Properties predicted by machine learning for possibly hypothetical materials:

Compound, Theory, Remark, Formation energy [eV/atom]
"amorphous gallium-silicon-selenium-sulfur (10 at.% Ga, 18 at.% Si, 60 at.% Se and 12 at.% S)", ML-r2SCAN+D3, a learned potential made the glass, -0.4
amorphous Si-Ti-Sc-O (cation ratio Si:Ti:Sc = 66:25:9), ML-DFT-r2SCAN, a learned potential made the glass, -3.0
amorphous Te oxynitride with 14% N, ML-DFT-r2SCAN, a learned potential made the glass, -1.3
"amorphous gallium-germanium-tellurium-sulfur (7 at.% Ga, 11 at.% Ge, 40 at.% Te and 42 at.% S)", ML-r2SCAN+D3, a learned potential made the glass, -0.1
"amorphous gallium-germanium-tellurium-selenium (5 at.% Ga, 10 at.% Ge, 28 at.% Te and 57 at.% Se)", ML-r2SCAN+D3, a learned potential made the glass, -0.1
amorphous Si27.9Ta6.5O52.5N13.1, ML-DFT-r2SCAN, a learned potential made the glass, -2.5
amorphous Si13Sb8Se51S28, ML-r2SCAN+D3, a learned potential made the glass, -0.2
amorphous Ge29.7Mg9.9O42.2N18.1, ML-DFT-r2SCAN, a learned potential made the glass, -1.8
amorphous Si-Sr-La-Y-O (cation ratio Si:Sr:La:Y = 37:30:18:15), ML-DFT-r2SCAN, a learned potential made the glass, -3.4
amorphous Al-Si-La-O (cation ratio Al:Si:La = 70:22:8), ML-DFT-r2SCAN, a learned potential made the glass, -3.1
amorphous Si27.9La9.8O46.1N16.2, ML-DFT-r2SCAN, a learned potential made the glass, -2.6
"amorphous gallium-germanium-sulfur (16 at.% Ga, 12 at.% Ge and 72 at.% S)", ML-r2SCAN+D3, a learned potential made the glass, -0.3
amorphous Al-Sr-Si-O (cation ratio Al:Sr:Si = 72:21:7), ML-DFT-r2SCAN, a learned potential made the glass, -3.2
amorphous As77Mg23 oxynitride with 37% N, ML-DFT-r2SCAN, a learned potential made the glass, -1.5
amorphous Si42Sr23Al22Y13 oxide, ML-DFT-r2SCAN, a learned potential made the glass, -3.2
"amorphous aluminum-germanium-tellurium-selenium (16 at.% Al, 17 at.% Ge, 25 at.% Te and 42 at.% Se)", ML-r2SCAN+D3, a learned potential made the glass, -0.3
amorphous Si19.3Sr12.9Ta5.7O55.3N6.8, ML-DFT-r2SCAN, a learned potential made the glass, -2.9
amorphous Ge46Te34Se20, ML-r2SCAN+D3, a learned potential made the glass, 0.0
amorphous Si-Al-O (cation ratio Si:Al = 52:48), ML-DFT-r2SCAN, a learned potential made the glass, -3.0
amorphous Y-Sc-Si-Al-O (cation ratio Y:Sc:Si:Al = 35:30:19:16), ML-DFT-r2SCAN, a learned potential made the glass, -3.5
amorphous Si72La28 oxynitride with 21% N, ML-DFT-r2SCAN, a learned potential made the glass, -2.7
"amorphous gallium-germanium-sulfur (10 at.% Ga, 35 at.% Ge and 55 at.% S)", ML-r2SCAN+D3, a learned potential made the glass, -0.3
"amorphous germanium-antimony-selenium (19 at.% Ge, 6 at.% Sb and 75 at.% Se)", ML-r2SCAN+D3, a learned potential made the glass, -0.1
amorphous Si-Y-Sc-Ta-O (cation ratio Si:Y:Sc:Ta = 53:18:16:13), ML-DFT-r2SCAN, a learned potential made the glass, -3.2
"amorphous gallium-arsenic-sulfur (23 at.% Ga, 34 at.% As and 43 at.% S)", ML-r2SCAN+D3, a learned potential made the glass, -0.3
amorphous Al-Si-La-O (cation ratio Al:Si:La = 43:38:19), ML-DFT-r2SCAN, a learned potential made the glass, -3.2
amorphous Si93Y5As2 oxide, ML-DFT-r2SCAN, a learned potential made the glass, -2.9
amorphous Si7Ge8Te85, ML-r2SCAN+D3, a learned potential made the glass, 0.1
amorphous Si26.1Sr13.7Sc1.7O39.3N19.3, ML-DFT-r2SCAN, a learned potential made the glass, -2.5
"amorphous germanium-arsenic-sulfur (17 at.% Ge, 26 at.% As and 57 at.% S)", ML-r2SCAN+D3, a learned potential made the glass, -0.2
amorphous Y-Si-La-Ta-O (cation ratio Y:Si:La:Ta = 50:24:15:11), ML-DFT-r2SCAN, a learned potential made the glass, -3.5
"amorphous gallium-germanium-arsenic-antimony (9 at.% Ga, 5 at.% Ge, 65 at.% As and 21 at.% Sb)", ML-r2SCAN+D3, a learned potential made the glass, -0.1